Estimates for ideal, clean interfaces

Crystal; Theory; Remark; Work of separation [J/m²]
TiS3(001) deposited on InTaO4(010); ML-r²SCAN+rVV10; -; 0.3
P63/mcm Ti5Si3(10-10) on R-3 ZnSnF6(01-12); ML-r²SCAN+rVV10; this method failed a lab check: work of separation; 3.6
TaB2(0001) deposited on Os(10-10); ML-r²SCAN+rVV10; -; 6.6
FeRh(110) deposited on tetragonal BaTiO3(100); ML-r²SCAN+rVV10; this method failed a lab check: work of separation; 2
CoSn2(110) deposited on ThIr5(0001); ML-r²SCAN+rVV10; -; 4.3
TaB(010) deposited on ZnAs(100); ML-r²SCAN+rVV10; this method failed a lab check: work of separation; 3
P63mc CuI(10-10) on P21/m V2O5(001); ML-r²SCAN+rVV10; -; 0.4
Sr3SiO(010) deposited on Ta2O5(111); ML-r²SCAN+rVV10; -; 2.1
TbN(100) deposited on BaGeF6(10-10); ML-r²SCAN+rVV10; -; 0.9
VB2(10-12) deposited on CaBr2(010); ML-r²SCAN+rVV10; this method failed a lab check: work of separation; 1.1
PtSn2(110) deposited on KBr(100); ML-r²SCAN+rVV10; this method failed a lab check: work of separation; 0.3
hexagonal NbN(10-12) deposited on MgAl2O4(100); ML-r²SCAN+rVV10; this method failed a lab check: work of separation; 3.7
P-6m2 NbN(10-10) on Pm-3m VRh3(100); ML-r²SCAN+rVV10; -; 3.8
ScRh3(110) deposited on SnF4(001); ML-r²SCAN+rVV10; this method failed a lab check: work of separation; 2.1
TiH2(112) deposited on Mg(10-11); ML-r²SCAN+rVV10; -; 1.5
NbIr(100) deposited on tetragonal PbTiO3(100); ML-r²SCAN+rVV10; this method failed a lab check: work of separation; 2.8
V3Si(111) deposited on ZrSe2(0001); ML-r²SCAN+rVV10; this method failed a lab check: work of separation; 2.3
Bi(0001)/diamond-type C(111) interface; ML-r²SCAN+rVV10; this method failed its lab check; 0.4
P63/mmc Sr(0001) on P63/mmc Tm(0001); ML-r²SCAN+rVV10; -; 1.5
TiAl3(101) deposited on GeSe(100); ML-r²SCAN+rVV10; this method failed a lab check: work of separation; 1.9
RbN3(001) deposited on cubic CuI(110); ML-r²SCAN+rVV10; -; 0.5
TaRuSb(110) deposited on TiPtGe(110); ML-r²SCAN+rVV10; -; 4.6
Co2FeAl(110) deposited on ThRh3(111); ML-r²SCAN+rVV10; -; 3.9
Sr(0001) deposited on V6Si5(011); ML-r²SCAN+rVV10; -; 1.8
HgIn(01-12) deposited on YPd3(110); ML-r²SCAN+rVV10; -; 2.7
RbAlF4(001) deposited on InTaO4(010); ML-r²SCAN+rVV10; -; 0.2
TiAl(101) on LaInO3(010) (orthorhombic perovskite structure); ML-r²SCAN+rVV10; this method failed a lab check: a work of adhesion's change between two substrates; 3.3
Cu3Au(111) deposited on HfS3(001); ML-r²SCAN+rVV10; this method failed a lab check: work of separation; 0.7
Pm-3m NbIr3(100) on Pm-3m HoHg(100); ML-r²SCAN+rVV10; -; 4.4
Ir2Si(001) deposited on La2Hf2O7(110); ML-r²SCAN+rVV10; this method failed a lab check: work of separation; 1.2
Sn(110) deposited on Sb2Se3(100); ML-r²SCAN+rVV10; this method failed a lab check: work of separation; 0.4
Al(111) deposited on Ra(100); ML-r²SCAN+rVV10; -; 1